compound; space group; system; functional; remark; result
monoclinic SbAs3Se2S5; P2_1; neutral As vacancy (V(As)), As-rich conditions; ML-r²SCAN+rVV10; -; formation energy 1.51 eV
orthorhombic Ni3P2O8; Cmce; -; ML-DFT (r2SCAN); -; ε_elec from r2SCAN 3.63
SrZn3O4; P63mc; temperature: 300; ML-DFT (r2SCAN); -; direction-averaged phonon thermal conductivity of the isotopically pure crystal at room temperature from the Boltzmann transport equation with r2SCAN 5.3 W m⁻¹ K⁻¹
a-P0.65Si0.25Nb0.1O2.375; -; -; ML-r²SCAN+rVV10; a learned potential made the glass; formation energy per atom -2.46 eV per atom
triclinic Cs6Te3As2S3; P1; 300 K; ML-r²SCAN+rVV10; -; isotopically pure κph 0.288 W m⁻¹ K⁻¹
orthorhombic Bi2CaBa2; Pnma; -; ML-DFT (r2SCAN); -; static dielectric constant κ 18.5
a-Hf0.69Al0.23Nb0.08O1.925; -; -; ML-r²SCAN+rVV10; a learned potential made the glass; mass density ρm 7.97 g/cm3
a-Zn0.42In0.32Ge0.26O1.42; -; -; ML-DFT (r2SCAN); a learned potential made the glass; static dielectric constant ε0 12.9
dimolybdenum carbide (101) on a calcium fluoride (110) substrate; -; -; ML-r²SCAN+rVV10 with HSE06 band edges; this method failed a lab check; electron injection barrier 2.90 eV
a-Ga0.74Sc0.14Mg0.12OxNy (N/(N+O) = 0.27); -; -; ML-DFT (r2SCAN); a learned potential made the glass; estimated gap with tail states 2.58 eV
orthorhombic NbRbO3; Pbcm; (110) face; ML-DFT (r2SCAN); -; IP 6.07 eV
orthorhombic Ru2Pd2Nb10NO; Pbam; -; ML-DFT (r2SCAN); -; ΔEf -0.62 eV per atom